These calculated values have been blurred a little, so none is exact.

For the Si0.75Ge0.25/Si(110) heterojunction with Al on an interfacial Ge or Si site (1.19×10¹⁴ per cm²) (remark: the alloy is an ordered stand-in), approximate r²SCAN gives the energy relative to the main interface site (in place of Si, in the interior of Si0.75Ge0.25) as about 0.0 eV.
When Tl in place of Si at the interface of GaP on Si(001) (1.69×10¹⁴ per cm²) is treated with approximate r²SCAN, the energy relative to the main interface site (in place of Si, in the first atomic layer of Si) is about 0.0 eV.
For reference, the approximate r²SCAN energy relative to the main interface site (in place of Si, in the interior of Si) for the Si0.5Ge0.5/Si(111) heterojunction with B on an interfacial Ge or Si site (1.95×10¹⁴ per cm²) (remark: the alloy is an ordered stand-in) is about 0.23 eV.
Going by approximate HSE06, the energy relative to the main interface site (in place of Si, in the first atomic layer of Si) for Pb in place of Ge or Si at the interface of Ge on Si(111) (1.95×10¹⁴ per cm²) should be 0.0 eV.
The energy relative to the main interface site (as an interstitial, in the interior of In0.5Al0.5P) that approximate HSE06 assigns to In0.5Al0.5P on In0.5Ga0.5P(001) with Cu incorporated interstitially at the interface (1.55×10¹⁴ per cm²) is about -0.01 eV.
With approximate HSE06, the energy relative to the main interface site (in place of Si, in the first atomic layer of Si) for carbon occupying germanium or silicon sites at the interface of silicon grown on (001)-oriented Si0.75Ge0.25 (1.66×10¹⁴ per cm²) (remark: the alloy is an ordered stand-in) is 0.05 eV.
Approximate r²SCAN puts the energy relative to the main interface site (as an interstitial, in the interior of Ge) for the Na interstitial at the interface between the Ge layer and the underlying Si0.25Ge0.75(001) (1.59×10¹⁴ per cm²) (remark: the alloy is an ordered stand-in) at about 0.00 eV.
For Sb in place of Ge or Si at the interface of Si0.75Ge0.25 on Si(001) (1.69×10¹⁴ per cm²) (remark: the alloy is an ordered stand-in), the energy relative to the main interface site (in place of Si, in the second atomic layer of Si) at the approximate HSE06 level of theory is about 0.0 eV.
The approximate HSE06 prediction for the energy relative to the main interface site (in place of Ga, in the fourth atomic layer of GaAs) of B in place of Al or Ga at the interface of AlAs on GaAs(001) (1.56×10¹⁴ per cm²) is about 0.03 eV.
The approximate HSE06 number for the energy relative to the main interface site (in place of As, in the first atomic layer of GaAs) of Se in place of As at the interface of Al0.5Ga0.5As on GaAs(001) (1.56×10¹⁴ per cm²) is about 0.05 eV.
For Cd in place of Al or Ga at the interface of AlN on GaN(0001) (2.85×10¹⁴ per cm²), the energy relative to the main interface site (in place of Ga, in the third atomic layer of GaN) at the approximate r²SCAN level of theory is about 0.02 eV.
With exchange and correlation described by approximate HSE06, the energy relative to the main interface site (in place of N, in the interior of In0.25Ga0.75N) for As substituting for N at the In0.25Ga0.75N/GaN(0001) heterointerface (2.85×10¹⁴ per cm²) is about 0.16 eV.
Our approximate r²SCAN estimate of the energy relative to the main interface site (in place of Ge, in the interior of Si0.75Ge0.25) for Be in place of Ge or Si at the interface of Si on Si0.75Ge0.25(001) (1.66×10¹⁴ per cm²) (remark: the alloy is an ordered stand-in) is -0.01 eV.
Applied to In in place of Ge or Si at the interface of Ge on Si(001) (1.69×10¹⁴ per cm²), approximate r²SCAN gives the energy relative to the main interface site (in place of Si, in the third atomic layer of Si) as about 0.35 eV.
If approximate r²SCAN is used for C substituting for As at the In0.25Ga0.75As/GaAs(001) heterointerface (1.56×10¹⁴ per cm²), the resulting energy relative to the main interface site (in place of As, in the eighth atomic layer of GaAs) is 0.11 eV.
